# Neural-network predictions for materials that may not exist

Calculations on K2FeAlO4 (I-4) with ML-r2SCAN+U yield an average electron effective mass of 22.8 mₑ. Calculations on a (010)-oriented Ag3BiSe4 surface (C2/m) with ML-r2SCAN+rVV10 yield an electron work function of 5.12 eV. With ML-r²SCAN, we obtain for Mg7Sc14Ga14Cu3Si (P-1) an E_form of -0.50 eV/atom. Calculations on a VN/AlAs (001) stack with ML-r²SCAN yield an interfacial energy γ of 0.73 J/m^2. With ML-r2SCAN+rVV10, we obtain for C2H6ClN3OS (P21/c) a shear elastic modulus of 7.0 GPa. Calculations on Hf0.63Ta0.21Y0.16O2.025 glass with ML-r2SCAN with HSE06's shift (remark: a learned potential made the glass; this method failed a lab check) yield an estimated optical band gap (Tauc) of 5.03 eV. With ML-r2SCAN+D3, we obtain for As14Ge7Se45Te34 glass (remark: a learned potential made the glass) an estimated E_gap (excl. tail states) of 1.29 eV. With an ML model of the study of a defect (r2SCAN, against HSE06's band edges), we obtain for Mg replacing Cu (Mg_Cu) in Cu2HgGeTeS3 (Cm) (remark: further charges may be stable) a ΔHf of the defect at EF = E_VBM + Eg/2 in its most favorable growth limit of 0.56 eV.